formula  functional  remark  work of separation [J/m²]
BL Zr$_{5}$As$_{2}$S$_{4}$  ML-r2SCAN+rVV10  this method failed a lab check  0.378
BL Cd(OH)$_{2}$  ML-r2SCAN+rVV10  this method failed a lab check  0.549